## orthorhombic Sr7Bi4Sb2Pt2 [No. 62], T/K = 300
ML-r2SCAN+rVV10 results
median relaxation time τ of the heat carriers: 13 ps

## VCr3Pd12 [Aea2]
ML-r²SCAN results
ferromagnetic stabilization energy relative to the lowest competing magnetic order: -132 meV per magnetic atom

## monoclinic LiCdCl3 [No. 11]
ML-r2SCAN+rVV10 results
energy offset between the first and second valence bands: 0.00 eV

## orthorhombic KHo2SbSe4 [No. 63]
ML-r2SCAN+rVV10 results
mass-specific isochoric heat capacity at 298 K: 0.24 J g⁻¹ K⁻¹

## orthorhombic lanthanum disulfide [No. 62], O atom occupying a S lattice site, at the defect's most favorable μ limit
ML-r2SCAN with HSE06 band edges results
remark: further charges may be stable
defect formation energy at the valence band maximum (q = +2): 1.8 eV

## monoclinic Nb6C5 (110) on top of HfO2 (010) [Pbca]
ML-r2SCAN+rVV10 results
interface dipole potential: -0.7 eV

## orthorhombic NiU3O9 [No. 19]
ML-r²SCAN results
saturation magnetization: 0.08 T